Machine-learning estimates, not calculations

1. Nb(110)–MoSi2(110) interface: ML-predicted r2SCAN+rVV10 (remark: this method has passed no lab check, and failed one on pairs that react) interface separation energy 4.43 J m-2
2. Fd-3m HfMo2(111) on F-43m BAs(110): ML-predicted r2SCAN+rVV10 (remark: this method failed a lab check: work of separation) work of separation per unit area 3.64 J m-2
3. TiSe2(0001) with a PtSe2(0001) overlayer: ML-predicted r2SCAN+rVV10 work of separation per unit area 0.42 J m-2
4. Ca3VN3(001) with a TaNi3(001) overlayer: ML-predicted r2SCAN+rVV10 (remark: this method failed a lab check: work of separation) work of separation per unit area 2.46 J m-2